Rough figures, taken from calculations and perturbed at random.

For a crystalline Ti3V gate on a-ZrO2, interfacial oxygen 7 nm⁻² (remark: a learned potential made the glass), the unrelaxed W_sep at the approximate r2SCAN level of theory is about 3.56 J m⁻².
This section concerns crystalline VYN2 on amorphous HfSiO4 with 2 O/nm² between them (remark: a learned potential made the glass), whose unrelaxed W_sep in approximate r2SCAN is about 2.6 J m⁻².
The approximate r2SCAN+rVV10 value of the unrelaxed work of adhesion for monolayer SnS supported on PtTe2 is 0.21 J m⁻².
The entry for monolayer α-In2Se3 (tetrahedral In down) supported on Au(100) records the approximate r2SCAN+rVV10 unrelaxed work of adhesion as about 0.6 J m⁻².
Applied to Nb3Ta on amorphous HfO2 (remark: a learned potential made the glass), approximate r2SCAN gives the unrelaxed W_sep as 3.2 J m⁻².
Approximate r2SCAN unrelaxed W_sep for a Hf3Ca gate on a-Al2O3 (remark: a learned potential made the glass): about 2.58 J m⁻².
Note that the approximate r2SCAN+rVV10 unrelaxed work of adhesion for monolayer WSe2 supported on Ru(10-10) is about 1.20 J m⁻².
Turning to monolayer phosphorene supported on Pt(100), the approximate r2SCAN+rVV10 unrelaxed work of adhesion amounts to about 3.7 J m⁻².
The approximate r2SCAN value of the unrelaxed W_sep for largely disordered AlTl on amorphous ZrO2 with 4.5 O/nm² between them (remark: a learned potential made the glass) is 2.9 J m⁻².
The unrelaxed work of adhesion obtained with approximate r2SCAN+rVV10 for monolayer SnO supported on Ir(100) is 3.0 J m⁻².
With exchange and correlation described by approximate r2SCAN+rVV10, the unrelaxed work of adhesion for monolayer GaTe supported on Bi(01-12) is 0.25 J m⁻².
For a crystalline HfTiC2 gate on a-HfO2 (remark: a learned potential made the glass), the unrelaxed W_sep at the approximate r2SCAN level of theory is about 2.3 J m⁻².
The approximate r2SCAN functional places the unrelaxed W_sep for largely disordered Cu3Nb on amorphous ZrO2 with 7 O/nm² between them (remark: a learned potential made the glass) at 3.7 J m⁻².
Here the unrelaxed work of adhesion for monolayer GeSe on Pt3Sn(111) (remark: the sheet didn't stay whole) is given by approximate r2SCAN+rVV10 as 1.9 J m⁻².
For crystalline Rh3Hf on amorphous HfO2 with 2 O/nm² between them (remark: a learned potential made the glass), we find the approximate r2SCAN unrelaxed W_sep to be about 3.82 J m⁻².
According to approximate r2SCAN+rVV10, the unrelaxed work of adhesion for monolayer SnO supported on IrTe2 equals 0.31 J m⁻².
